formula  symmetry  theory  Poisson ratio
La4Sc3  Pmm2  ML-r2SCAN  0.244
Cu15Sn8Sb9  P-1  ML-r2SCAN  0.332
Kr  Fm-3m  ML-r2SCAN+rVV10  0.265
Sr6Yb2In3Sb9Pt12  P-4m2  ML-r2SCAN  0.374
NiRh4Al3  I4/mmm  ML-r2SCAN  0.283
ReOs6Rh2W  P-6m2  ML-r2SCAN  0.254
CePrB8Ir8  P42/n  ML-r2SCAN  0.331
Ba3WO6  Cmc21  ML-r2SCAN  0.352
Li2NbF6  P-31m  ML-r2SCAN  0.279
K2BeSi2O6  C2/c  ML-r2SCAN  0.238
Hf2Mg  I4/mcm  ML-r2SCAN  0.286
SrTa3Si  P4/nmm  ML-r2SCAN  0.270
Ni2PdGa  P4/mmm  ML-r2SCAN  0.321
CuInAu  P-62m  ML-r2SCAN  0.390
InGaAs2P3  I-42d  ML-r2SCAN+rVV10  0.313
GdFe4Pd6  I-42m  ML-r2SCAN  0.360
Sc5CuZn6  P3m1  ML-r2SCAN  0.274
ScPt4Al  Cmmm  ML-r2SCAN  0.345
Ta5Rh4Se7S12  I222  ML-r2SCAN+rVV10  0.287
Co4Cu4Sn  I4/mmm  ML-r2SCAN  0.326
CaGa2As2Se7  P422  ML-r2SCAN+rVV10  0.295
Sr2Pt3CuGa4  P-4m2  ML-r2SCAN  0.399
Ta7Cu23WSe18S14  Cmm2  ML-r2SCAN  0.243
ordered V3In0.5Al0.5  Pm-3  ML-r2SCAN  0.270